| Formula | Symmetry | Case | Method | Ionization energy [eV] |
|---|---|---|---|---|
| calcium cyanamide (CaCN₂) | R3̄m | (011̄2) facet, from the bulk band edges | ML-r2SCAN | 5.0 |